Surrogate-model predictions:

When a-AlYOxNy (Al:Y = 57:43, O:N = 70:30) is calculated with ML-r²SCAN+rVV10 (remark: a learned potential made the glass), the Young's modulus is 133 GPa.
We ran ML-r²SCAN with HSE06 band edges on a V2AlC/O-terminated diamond(001) stack (remark: this method failed a lab check) and found that its n-SBH is 3.4 eV.